Surrogate-model predictions

estimated HSE06 predicts that a single H interstitial adjacent to a single Na atom replacing Hf in o-HfO2 (Pca21) has an energy released by the reaction Na_Hf(0) + H_i(+1) → Na_Hf–H_i(+1) of 0.58 eV.

ML-estimated HSE06 gives Ag on Si's site next to interstitial Fe in diamond cubic Si (Fd-3m) a complex binding energy with E_F at mid-gap of 0.91 eV.

estimated HSE06 gives a pair made of interstitial vanadium and an Ag atom occupying a Ga lattice site in wurtzite GaN (remark: shallow levels aren't counted) a transition level above valence band (+1/0) of 2.06 eV.

ML-predicted HSE06 gives S substituting for O adjacent to the Li-on-Mg substitution in rock-salt MgO (remark: shallow levels aren't counted) a +1/0 level below the conduction band minimum of 5.36 eV.

estimated HSE06 predicts that the first-neighbour pair formed by Re occupying one Zr site and Mn substituting for Hf in Hf0.5Zr0.5O2 in hafnia's polar orthorhombic form, with Hf and Zr in alternate (001) planes has a binding energy (positive if they attract) (Fermi level at the host's own trapped hole's level) of -0.53 eV.

surrogate HSE06 predicts that a single Cu interstitial and an interstitial Cu atom on neighbouring sites in α-Al2O3 has a binding energy when E_F lies at the conduction band's bottom of 0.74 eV.

estimated HSE06 predicts that indium on the carbon site paired with a Si_i interstitial in 4H-SiC has a binding energy evaluated at the conduction band's bottom of 0.48 eV.

ML-estimated HSE06 predicts that Mg on Si's site next to interstitial Cu in quartz (SiO2) (P3221) has a binding energy (positive if they attract) (Mg_Si(-2) + Cu_i(-1) → Mg_Si–Cu_i(-3)) of -0.39 eV.